Estimated by a model fitted to DFT

a cubic NbN (100)/hexagonal AuSn (10$\bar{1}$0) junction was studied in ML-estimated r²SCAN+rVV10, where its ideal work of separation (W$_{sep}$) equals 1.14 J/m². Cmcm V2B3(010) on I41/amd Zr9S2(001) was studied in ML-estimated r²SCAN+rVV10, where its ideal work of separation (W$_{sep}$) equals 4.75 J/m². Within ML-estimated r²SCAN+rVV10, a cubic RbGeI$_3$ (100)/cubic LiBr (100) junction is found to have an ideal work of separation (W$_{sep}$) of 0.18 J/m². P-3m1 Ta2C(01-11) on Pm-3m Po(100) was studied in ML-estimated r²SCAN+rVV10, where its ideal work of separation (W$_{sep}$) equals 1.64 J/m². a tetragonal TiSb$_2$ (110)/monoclinic TaAs$_2$ (20$\bar{1}$) junction was studied in ML-estimated r²SCAN+rVV10, where its ideal work of separation (W$_{sep}$) equals 1.81 J/m². Within ML-estimated r²SCAN+rVV10, a WC-type MoP (0001)/cubic GaN (111)A junction (remark: this method failed a lab check: work of separation) is found to have an ideal work of separation (W$_{sep}$) of 4.77 J/m². an orthorhombic Pd$_2$B (101)/cubic Rb$_2$Se (111) junction was studied in ML-estimated r²SCAN+rVV10 (remark: this method failed a lab check: work of separation), where its ideal work of separation (W$_{sep}$) equals 0.79 J/m². an orthorhombic BaAg$_2$ (011)/cubic NbN (100) junction was studied in ML-estimated r²SCAN+rVV10, where its ideal work of separation (W$_{sep}$) equals 1.09 J/m². Pm-3m TbHg(100) on Im-3m W(111) was studied in ML-estimated r²SCAN+rVV10, where its ideal work of separation (W$_{sep}$) equals 3.68 J/m². a cubic LuMg (111)/hexagonal MoS$_2$ (0001) junction was studied in ML-estimated r²SCAN+rVV10 (remark: this method failed a lab check: work of separation), where its ideal work of separation (W$_{sep}$) equals 1.63 J/m². an orthorhombic Co$_2$Si (100)/orthorhombic Ca$_2$Ge (001) junction was studied in ML-estimated r²SCAN+rVV10 (remark: this method failed a lab check: work of separation), where its ideal work of separation (W$_{sep}$) equals 2.24 J/m². Within ML-estimated r²SCAN+rVV10, a tetragonal MoSi$_2$ (001)/tetragonal Hf$_2$Ge (101) junction is found to have an ideal work of separation (W$_{sep}$) of 3.47 J/m². Within ML-estimated r²SCAN+rVV10, an orthorhombic Na$_2$PtO$_2$ (010)/tetragonal MgH$_2$ (110) junction is found to have an ideal work of separation (W$_{sep}$) of 0.84 J/m². Within ML-estimated r²SCAN+rVV10, a film of Sc (0001) on Zr-terminated Zr$_2$SnC (0001) (remark: this method has passed no lab check, and failed one on pairs that react) is found to have a separation work of 3.03 J/m². Within ML-estimated r²SCAN+rVV10, an orthorhombic Fe$_3$C (110)/β′-NbRu (110) junction is found to have an ideal work of separation (W$_{sep}$) of 4.36 J/m². Within ML-estimated r²SCAN+rVV10, P-3m1 Sc2C(01-11) on P-31m Li2ZrF6(10-10) (remark: this method failed a lab check: work of separation) is found to have an ideal work of separation (W$_{sep}$) of 0.56 J/m². Within ML-estimated r²SCAN+rVV10, Fd-3m NdMg2(111) on Fm-3m Rh(111) is found to have an ideal work of separation (W$_{sep}$) of 3.86 J/m². Within ML-estimated r²SCAN+rVV10, Pnma Cr3C2(100) on Pm-3m NbIr3(110) is found to have an ideal work of separation (W$_{sep}$) of 5.63 J/m². a trigonal ZrTe$_2$ (0001)/fcc Pt (111) junction was studied in ML-estimated r²SCAN+rVV10, where its ideal work of separation (W$_{sep}$) equals 1.29 J/m². Within ML-estimated r²SCAN+rVV10, a hexagonal BN (0001)/β-K$_2$SO$_4$ (100) junction is found to have an ideal work of separation (W$_{sep}$) of 0.23 J/m². a tetragonal TiAl (001)/α-Ti$_3$SiC$_2$ (10$\bar{1}$2) junction was studied in ML-estimated r²SCAN+rVV10, where its ideal work of separation (W$_{sep}$) equals 4.16 J/m². Within ML-estimated r²SCAN+rVV10, a fcc Rh (111)/tetragonal Zr$_9$S$_2$ (001) junction is found to have an ideal work of separation (W$_{sep}$) of 5.15 J/m². Within ML-estimated r²SCAN+rVV10, Cmcm LaRh(010) on P63/mmc Co(0001) is found to have an ideal work of separation (W$_{sep}$) of 2.54 J/m². Within ML-estimated r²SCAN+rVV10, a cubic LaPd$_3$ (100)/monoclinic NdSe$_2$ (100) junction (remark: this method failed a lab check: work of separation) is found to have an ideal work of separation (W$_{sep}$) of 1.99 J/m².